Task: estimate the ML-r²SCAN result for K2YScO4 in P2/m.
Answer: valence-band separation Ev1 − Ev2 0.004 eV

Q: What does ML-r²SCAN give for Ca₄Sb₂O₉ in P2₁/c?
A: The valence-band separation Ev1 − Ev2 is 0.001 eV.